Calculated results with some random noise added

| Crystal | Symmetry | System | Theory | Remark | Result |
|---|---|---|---|---|---|
| wurtzite GaN | - | Ca on Ga's site next to interstitial F | approximate HSE06 | Ca_Ga–F_i can rearrange into a lower defect; F_i can rearrange into a lower defect | binding energy (positive if they attract) (Ca_Ga(-1) + F_i(0) → Ca_Ga–F_i(-1)) 0.91 eV |
| monoclinic ZrO2 | - | first-neighbour pair formed by N on the O sublattice and one F atom in place of a host O atom | approximate HSE06 | F_O–N_O(+5) may not be converged | binding energy of the complex formed via F_O(+1) + N_O(+4) → F_O–N_O(+5) -0.83 eV |
| 4H-SiC | - | O_C-P_Si complex | approximate HSE06 | - | binding energy (positive if they attract) (O_C(+2) + P_Si(+1) → O_C–P_Si(+3)) -2.21 eV |
| monoclinic HfO2 | P21/c | Mg_Hf-Sn_Hf complex | approximate HSE06 | - | binding energy of the -4 complex -0.79 eV |